a-(SiO₂)₀.₅₃₅(La₂O₃)₀.₁₆₃(TiO₂)₀.₃₀₂ by ML-DFT-r2SCAN (remark: a learned potential made the glass) → formation energy -3.2 eV/atom
monoclinic Er1 Na1 O6 Sr2 in #14 by ML-DFT-r2SCAN (remark: without LO-TO splitting) → highest zone-center phonon 825 cm-1
a-(HfO₂)₀.₆₈₁(ZrO₂)₀.₂₂(Y₂O₃)₀.₀₉₉ by ML-DFT-r2SCAN (remark: a learned potential made the glass) → static dielectric constant 20
tetragonal Ge12 La5 Li1 N20 O2 in #75 by ML-DFT-HSE06 → predicted band gap 3.9 eV
monoclinic K1 O8 S2 Sb1 in #14 by ML-DFT-r2SCAN → predicted band gap 5.0 eV
trigonal Co2 Ir1 O11 Ru1 Ta2 in #150 by ML-DFT-r2SCAN → formation energy -1.9 eV/atom
tetragonal Pd4 Sb2 Zn2 Zr3 in #121, (101) surface plane, from the bulk band edges by ML-DFT-r2SCAN → ionization potential 4.4 eV
monoclinic Al1 Na3 Te3 in #14 by ML-DFT-r2SCAN → electronic permittivity by r2SCAN 4.7
triclinic Ag1 Ba1 F6 Pd1 in #1 by ML-DFT-HSE06 → predicted band gap 2.6 eV
orthorhombic Al1 F2 O4 S1 Sc1 in #65, (201) surface plane, from the bulk band edges by ML-DFT-HSE06 → ionization potential 8.7 eV
IrGa on AlSb(001) by ML-DFT-r2SCAN → interface energy 0.1 J/m²
monoclinic Cu2 Hg1 Se1 Si1 Te3 in #8, arsenic substitutional on selenium, optimal growth conditions for forming the defect by ML-r2SCAN+rVV10 with HSE06 band edges (remark: further charges may be stable) → formation energy with Fermi level in mid gap 0.5 eV
trigonal Ba3 O9 Ti1 Zr2 in #164, barium antisite on the zirconium site by ML-r2SCAN with HSE06 band edges (remark: further charges may be stable) → transition level above valence band (+1/0) 1.0 eV
Mn in Pm-3n, dilute Fe solute by ML-DFT-r2SCAN → heat of solution from its element 0.0 eV
tetragonal N5 Sc4 Zr1 in #79 by ML-DFT-r2SCAN → bulk modulus 217 GPa
rhombohedral N2 Th1 Y1 in #166 by ML-DFT-r2SCAN → resistivity at 300 K 18 μΩ cm
Tl(0001)/TiO2-ended BaTiO₃(001) by ML-r2SCAN+rVV10 with HSE06 band edges → electron barrier 0.0 eV
P2/c ZnWO4(010) on I41/amd ZrSiO4(100) by ML-r2SCAN+rVV10 (remark: this method failed a lab check) → work of separation 1.0 J/m²
orthorhombic Ba1 Cu2 O28 Se8 Y3 in #71, temperature: 300 K by ML-DFT-r2SCAN → isotopically pure lattice thermal conductivity 1.4 W/(m K)
a-(HfO₂)₀.₇₁(Ta₂O₅)₀.₁₇₄(Lu₂O₃)₀.₁₁₆ by ML-DFT-r2SCAN (remark: a learned potential made the glass) → static dielectric constant 18
monoclinic Cd2 Rb1 Te3 Tl1 in #10, (111) surface plane by ML-r2SCAN+rVV10 → surface energy 0.3 J/m2
monoclinic Gd12 Nb3 O28 Ta1 in #12, copper substitutional on tantalum by ML-DFT-HSE06 (remark: further charges may be stable) → transition level above valence band (+1/0) 0.4 eV
tetragonal Ag4 In3 Ni1 Te8 in #81 by ML-DFT-r2SCAN → formation energy -0.2 eV/atom
ZrIr2 on CdSe(0001) by ML-r2SCAN with HSE06 band edges (remark: this method failed a lab check) → electron barrier -0.5 eV